crystal	symmetry	system	method	remark	result
trigonal S8Sb7	#156	-	ML-DFT-r2SCAN	-	plasma frequency 1.22 eV
ReZn gate on ZrO2	-	-	ML-DFT-r2SCAN	a learned potential made the glass	unrelaxed work of adhesion 1.18 J m-2
cubic AlFeIrTi	#216	-	ML-DFT-r2SCAN	-	estimated Eg 0.50 eV
tetragonal MgRu2Sc3	#123	Sc vacancy (V_Sc) diffusion, path: the easiest	ML-r2SCAN on a learned potential's paths	-	activation barrier for hopping 0.88 eV